- Pu3Sb4 in I-43d, No. 220: ML-r2SCAN+rVV10 rigidity modulus 33.4 GPa
- SiTe4Zr in Cmc21, No. 36, temperature: 300: ML-r2SCAN+rVV10 isotope-pure κph at room temperature, averaged over directions (BTE, r2SCAN) 4.4 W/mK
- amorphous Ge36Sb25Te39: an ML model of a learned potential mass density (ρ) 5.64 g cm⁻³
- Al2CdHgIn2S8 in Pm, No. 6: ML-r2SCAN+rVV10 electron effective mass 0.263 m₀
- CdMgTe2 in Pmn21, No. 31, H in an interstitial position (H_i), growth conditions giving the lowest defect formation energy: ML-r2SCAN+rVV10 with HSE06 band edges (remark: further charges may be stable) defect formation energy E^f for a mid-gap Fermi level 1.93 eV
- As2Te2S in R-3m: ML-r2SCAN ion-clamped dielectric constant (r²SCAN) 28.0
- Sr6CoGe11Au2 in P4mm: ML-r2SCAN predicted VBM–CBM gap 0.00 eV
- Cs2F6TlZn in I4/mmm, No. 139: ML-r2SCAN+U rigidity modulus 21.2 GPa
- F8OZn3 in Cc, No. 9: ML-HSE06 predicted VBM–CBM gap 2.93 eV
- NaCu5V2O12 in Pn-3, neutral O vacancy, O-rich: ML-r2SCAN defect formation enthalpy ΔHf 0.38 eV
- gadolinium niobate (010) [C2/c] with a dihafnium sulfide (0001) [P63/mmc] overlayer: ML-r2SCAN+rVV10 (remark: this method failed a lab check) work of separation 2.34 J m-2
- Ti2AlC/aluminum arsenide (001): ML-r2SCAN interfacial energy σ 0.46 J m-2
- F33Ho8Na9 in P1, No. 1: ML-r2SCAN (remark: without LO-TO splitting) highest phonon wavenumber at q = 0 (without LO–TO splitting) 494 cm^-1
- Hf4TlO3 in Pm-3m, (100) surface: an ML model of the study of adsorption in HSE06 (starting from r2SCAN+rVV10's structures) CO adsorption energy (HSE06) -2.65 eV
- amorphous S0.59Si0.41: ML-r2SCAN with HSE06's shift (remark: a learned potential made the glass; this method failed a lab check) predicted band gap energy by the Tauc method 2.92 eV
- a-HfSiO4 covered by OsTi, with 4.5 O/nm² at the interface: ML-r2SCAN (remark: a learned potential made the glass; this method failed a lab check) effective work function (EWF) 4.35 eV